Machine-learning estimates, not calculations

P42/nmc Nb4O5(201) on R-3 CrI3(0001) by surrogate r2SCAN+rVV10 (remark: this method failed a lab check: work of separation) -> interface separation energy 0.6 J/m²
I4/mmm Mn3Ga(001) on Cmcm CrB(010) by surrogate r2SCAN+rVV10 -> interface separation energy 4.6 J/m²
cubic YIr2(110)/rhombohedral Ca2PI(0001) interface by surrogate r2SCAN+rVV10 (remark: this method failed a lab check: work of separation) -> interface separation energy 0.7 J/m²
antiperovskite Ti3InN(110)/pyrite-type CuS2(110) interface by surrogate r2SCAN+rVV10 -> interface separation energy 4.9 J/m²
hexagonal Co(0001)/cubic Fe4N(111) interface by surrogate r2SCAN+rVV10 -> interface separation energy 5.1 J/m²
tetragonal FePt(101)/fcc Au(110) interface by surrogate r2SCAN+rVV10 -> interface separation energy 2.6 J/m²
rhombohedral RbHoS2(11-20)/tetragonal Dy2O2Te(101) interface by surrogate r2SCAN+rVV10 -> interface separation energy 0.8 J/m²
hexagonal Co(10-10)/cubic VN(100) interface by surrogate r2SCAN+rVV10 -> interface separation energy 2.9 J/m²
hexagonal Tm(10-10)/hexagonal GaN(11-20) interface by surrogate r2SCAN+rVV10 (remark: this method failed a lab check: work of separation) -> interface separation energy 3.2 J/m²
WC-type ZrTe(10-10)/rhombohedral CdCN2(11-20) interface by surrogate r2SCAN+rVV10 (remark: this method failed a lab check: work of separation) -> interface separation energy 0.4 J/m²
orthorhombic Co2Si(100)/antifluorite Na2Te(110) interface by surrogate r2SCAN+rVV10 (remark: this method failed a lab check: work of separation) -> interface separation energy 1.2 J/m²
monoclinic CoGe(100)/tetragonal HfO2(001) interface by surrogate r2SCAN+rVV10 (remark: this method failed a lab check: work of separation) -> interface separation energy 0.8 J/m²
D0a TaNi3(001)/rhombohedral InF3(0001) interface by surrogate r2SCAN+rVV10 (remark: this method failed a lab check: work of separation) -> interface separation energy 1.3 J/m²
tetragonal BaCu2O2(100)/trigonal La2O3(0001) interface by surrogate r2SCAN+rVV10 -> interface separation energy 0.8 J/m²
hexagonal Tc(0001)/trigonal Ge2As2Te5(0001) interface by surrogate r2SCAN+rVV10 (remark: this method failed a lab check: work of separation) -> interface separation energy 1.9 J/m²
Cr(110) on Hf-ended HfB2(0001) (aluminium diboride structure) by surrogate r2SCAN+rVV10 (remark: this method has passed no lab check, and failed one on pairs that react) -> work of interfacial separation per unit area 5 J/m²
tetragonal Fe2B(101)/orthorhombic Ca2SnO4(010) interface by surrogate r2SCAN+rVV10 (remark: this method failed a lab check: work of separation) -> interface separation energy 2.2 J/m²
fcc Al(100)/orthorhombic LaAsTe(001) interface by surrogate r2SCAN+rVV10 (remark: this method failed a lab check: work of separation) -> interface separation energy 0.9 J/m²
Pm-3m YPt3(100) on Fm-3m Ba2MgWO6(100) by surrogate r2SCAN+rVV10 (remark: this method failed a lab check: work of separation) -> interface separation energy 2.6 J/m²
tetragonal TiGa3(001)/rhombohedral CaCN2(01-12) interface by surrogate r2SCAN+rVV10 (remark: this method failed a lab check: work of separation) -> interface separation energy 1 J/m²
Pm-3m BaNbO3(100) on P63/mmc MnAs(10-10) by surrogate r2SCAN+rVV10 -> interface separation energy 1 J/m²
fcc Al(100)/orthorhombic ScGe(001) interface by surrogate r2SCAN+rVV10 -> interface separation energy 1.7 J/m²
hexagonal WB2(0001)/cubic MnS(100) interface by surrogate r2SCAN+rVV10 (remark: this method failed a lab check: work of separation) -> interface separation energy 2.4 J/m²
zircon-type TbAsO4(100)/orthorhombic Ag3PS4(100) interface by surrogate r2SCAN+rVV10 -> interface separation energy 0.6 J/m²
cubic Pd3Sn(100)/tetragonal CuInSe2(101) interface by surrogate r2SCAN+rVV10 (remark: this method failed a lab check: work of separation) -> interface separation energy 1.9 J/m²
tetragonal MnPd(001)/TiSi2(010) (Fddd) interface by surrogate r2SCAN+rVV10 -> interface separation energy 3.1 J/m²
orthorhombic ScGe2(021)/orthorhombic CuTe(001) interface by surrogate r2SCAN+rVV10 -> interface separation energy 0.4 J/m²
P42/mnm FeF2(110) on C2/m CuNbO3(110) by surrogate r2SCAN+rVV10 -> interface separation energy 1.3 J/m²
tetragonal Hf5Te4(110)/tetragonal YSi2(101) interface by surrogate r2SCAN+rVV10 -> interface separation energy 1.4 J/m²
orthorhombic TiGe2(001)/hexagonal CdSe(0001)A interface by surrogate r2SCAN+rVV10 (remark: this method failed a lab check: work of separation) -> interface separation energy 1 J/m²
tetragonal Ta2B(211)/hexagonal Pt2Ge(10-10) interface by surrogate r2SCAN+rVV10 -> interface separation energy 4.4 J/m²
P63/mmc Cr2AlC(0001) on P6/mmm LaZn5(0001) by surrogate r2SCAN+rVV10 -> interface separation energy 4.1 J/m²